These calculated values have been blurred a little, so none is exact

approximate hybrid DFT (HSE06) predicts that Al on a lattice site complexed with N on a lattice site (Al_Si–N_Si) in Si has a pairing energy (positive means attraction) for neutral pair from neutral constituents of 2.08 eV.
approximate hybrid DFT (HSE06) predicts that N at the O position complexed with N at the O position (N_O–N_O) in beta-Ga2O3 (space group C2/m) has a pairing energy (positive means attraction) for (N_O–N_O)^{3+} from N_O^{+} + N_O^{2+} of 2.54 eV.
approximate hybrid DFT (HSE06) predicts that Nb at the Zr position complexed with an O vacancy defect (Nb_Zr–v_O) in monoclinic ZrO2 has a (2−/3−) charge transition level below the CBM of -0.25 eV.
approximate hybrid DFT (HSE06) gives Al at the In position complexed with C at the O position (Al_In–C_O) in bixbyite In2O3 (space group Ia-3) a (4+/2+) charge transition level above the VBM of 2.14 eV.
approximate hybrid DFT (HSE06) gives N on O's site next to Sc on Hf's site in HfZrO4 (space group Pc) (an ordered alloy) a pairing energy (positive means attraction) for neutral pair from neutral constituents of 1.92 eV.
approximate hybrid DFT (HSE06) predicts that B at the Al position complexed with a native N interstitial (B_Al–N_i) in AlN has a pairing energy (positive means attraction) for (B_Al–N_i)^{-} from B_Al^{0} + N_i^{-} of 1.54 eV.
approximate hybrid DFT (HSE06) gives Mg at the Si position complexed with S at the C position (Mg_Si–S_C) in 4H-SiC a pairing energy (positive means attraction) for Fermi level at the conduction band minimum of 1.48 eV.
approximate hybrid DFT (HSE06) predicts that C on O's site next to interstitial H in monoclinic HfO2 (space group P21/c) (remark: C_O–H_i(+7) may not be converged; C_O–H_i(+5) may not be converged) has a (7+/5+) charge transition level above the VBM of 0.69 eV.
approximate hybrid DFT (HSE06) predicts that Al on Si's site next to Ge on Si's site in α-quartz SiO2 (space group P3221) has a pairing energy (positive means attraction) for (Al_Si–Ge_Si)^{+} from Al_Si^{+} + Ge_Si^{0} of 0 eV.
approximate hybrid DFT (HSE06) predicts that Si on Y's site next to a vacancy of O in cubic Y2O3 (space group Ia-3) (remark: some electrons of Si_Y(-2) may be the host's own) has a pairing energy (positive means attraction) for (Si_Y–v_O)^{3-} from Si_Y^{2-} + v_O^{-} of 1.41 eV.
approximate DFT (r2SCAN) predicts that migration of the Pt interstitial in corundum Al2O3 (q = +2, unpaired electrons: 2) (remark: If the spin changes on the way, to 0 unpaired electrons, the barrier in r2SCAN could be as low as 1.50 eV; If the spin changes on the way, to 0 unpaired electrons, the barrier in HSE06 could be as low as 1.47 eV) has a 3D migration energy barrier E_m of 2.24 eV.
approximate hybrid DFT (HSE06) predicts that Al at the Ga position complexed with F at the N position (Al_Ga–F_N) in GaN has a pairing energy (positive means attraction) for (Al_Ga–F_N)^{2+} from Al_Ga^{0} + F_N^{2+} of 0.07 eV.
approximate hybrid DFT (HSE06) predicts that Ta at the Mo position complexed with H in an interstitial position (Ta_Mo–H_i) in 2H-MoS2 has a pairing energy (positive means attraction) for (Ta_Mo–H_i)^{0} from Ta_Mo^{-} + H_i^{+} of 0.49 eV.
approximate hybrid DFT (HSE06) predicts that F at the O position complexed with Sn at the In position (F_O–Sn_In) in InGaZnO4 (space group P2/m) (alloy with ordered site occupancy) has a pairing energy (positive means attraction) for Fermi level in the middle of the gap of -0.23 eV.
approximate hybrid DFT (HSE06) gives N at the O position complexed with Si at the La position (N_O–Si_La) in hexagonal La2O3 (remark: the host may rearrange around N_O(+1)) a pairing energy (positive means attraction) for (N_O–Si_La)^{2+} from N_O^{+} + Si_La^{+} of 0.94 eV.